# Values estimated by a neural network (not simulated directly)

lead titanate (100) [Pm-3m] with a sodium bromide (110) [Fm-3m] overlayer, coincidence cell 2
functional: ML-r2SCAN+rVV10
remark: this method failed a lab check
work of separation: 0.60 J/m²

orthorhombic BeTe2Zn in Pmc2_1, #26
functional: ML-r2SCAN+rVV10
formation energy: -0.47 eV per atom

tetragonal Br4MnSr in I4_1/a, #88
functional: ML-r2SCAN+U
electron effective mass: 2.36 electron masses

tantalum(110)/N-terminated molybdenum mononitride (11−20) (δ-MoN structure)
functional: ML-r2SCAN+rVV10
remark: this method failed a lab check
work of separation: 4.47 J/m²

triclinic Cr2O17Ti7 in P-1, #2, Cr diffusing interstitially, ion charge: 2, path: the easiest
functional: ML-r2SCAN+U on a learned potential's paths
migration barrier: 1.81 eV

trigonal BCRe2 in P-3m1, #164, neutral C vacancy defect (VC), C-rich
functional: ML-r2SCAN meta-GGA
formation energy: 1.98 eV

film of gallium arsenide (110) [F-43m] on zinc gallium telluride (100) [I-4]
functional: ML-r2SCAN+rVV10 with HSE06 band edges
valence offset (film less substrate): 0.38 eV

Rh2Al3Si in Fd-3m, Al migration by the interstitial mechanism, path: the easiest
functional: ML-r2SCAN on a learned potential's paths
migration barrier: 0.99 eV

NbGa3 on ZnTe(110)
functional: ML-r2SCAN with HSE06 band edges
remark: this method failed a lab check
electron barrier: 1.14 eV

amorphous Cu57Si43 oxide
functional: ML-r2SCAN+rVV10
remark: a learned potential made the glass
density: 3.71 g/cm³

tetragonal MgN2Pt (110) in I-42d, #122
functional: ML-r2SCAN meta-GGA
ionization energy: 4.69 eV

Ga0.875In0.125As/In0.125Al0.0625Ga0.8125As0.5Sb0.5 heterojunction, pseudomorphic on InP(001)
functional: ML-HSE06 + spin-orbit coupling
remark: this method failed a lab check
electron barrier from the first layer into the second: 0.35 eV